Properties predicted by machine learning for real and hypothetical materials (not calculations):

When monoclinic yttrium oxyorthosilicate [C2/c] is calculated with ML-r²SCAN shifted to the HSE06 gap, the birefringence at long wavelengths is 0.0235.

We ran ML-r²SCAN+rVV10 shifted to the HSE06 gap on trigonal Hg₃GeTe₂F₆ [P3̄m1] and found that its birefringence at long wavelengths is 0.221.

When KSn3AsP2 [Pmc21] is calculated with ML-r²SCAN+rVV10 shifted to the HSE06 gap, the birefringence at long wavelengths is 0.29.

We ran ML-r²SCAN+rVV10 shifted to the HSE06 gap on C16H16HgN2O8Mo2 [P-1] and found that its birefringence at long wavelengths is 0.211.

We ran ML-r²SCAN+rVV10 shifted to the HSE06 gap on C22H20Br2La4As6S2 [P-1] and found that its birefringence at long wavelengths is 0.226.

We ran ML-r²SCAN+rVV10 shifted to the HSE06 gap on monoclinic PaNa₃Cl₇ [Cm] and found that its birefringence at long wavelengths is 0.0166.

When hexagonal LuLaB₂O₆ [P6̄] is calculated with ML-r²SCAN shifted to the HSE06 gap+SOC, the birefringence at long wavelengths is 0.056.

We ran ML-r²SCAN+U shifted to the HSE06 gap on trigonal MoAgKCl₆ [P3̄1c] and found that its birefringence at long wavelengths is 0.147.